Machine-learning estimates for real and hypothetical materials (not simulated directly).

Within ML-DFT (r2SCAN), CoLa₂N₃ [Immm, orthorhombic] is found to have a permittivity at 633 nm (ε1) of 7.3.

InPt₂Rh₄ [Fm3̄m, cubic] was studied in ML-DFT (r2SCAN), where its permittivity at 633 nm (ε1) equals -22.2.

InMg₁₁Ni [C2/m, monoclinic] was studied in ML-DFT (r2SCAN), where its permittivity at 633 nm (ε1) equals -28.0.

Ga₂IrRuSr [I4̄m2, tetragonal] was studied in ML-DFT (r2SCAN), where its permittivity at 633 nm (ε1) equals -0.6.

Au₂Fe₅Ge [I4/mmm, tetragonal] was studied in ML-DFT (r2SCAN), where its permittivity at 633 nm (ε1) equals -6.8.

BiGa₄Pt₄ [Pc, monoclinic] was studied in ML-DFT (r2SCAN), where its permittivity at 633 nm (ε1) equals -2.8.

Bi₅NbTi₆ [Cmmm, orthorhombic] was studied in ML-DFT (r2SCAN), where its permittivity at 633 nm (ε1) equals 3.2.

Within ML-DFT (r2SCAN), CoP₂RuSr [I4̄m2, tetragonal] is found to have a permittivity at 633 nm (ε1) of 2.1.